formula & symmetry & system & functional & formation energy [eV] \\
\hline
monoclinic C$_9$La$_7$Ru$_4$ & C2/m, No. 12 & neutral vacancy on the La sublattice ($\mathrm{V_{La}}$), La-rich & ML-r2SCAN & 3.44 \\